compound & space group & functional & Drude plasma energy ħΩ_p [eV] \\
\hline
InCoAsPd8 & P4/mmm, tetragonal & ML-r²SCAN & 3.13 \\